Formula & Symmetry & Theory & Average linear thermal expansivity at T = 300 K [×10⁻⁶ K⁻¹] \\
\hline
Mn4Co3Ge16Mo & I4/m & ML-r²SCAN & 14 \\
MgPtTe & F-43m & ML-r²SCAN & 13 \\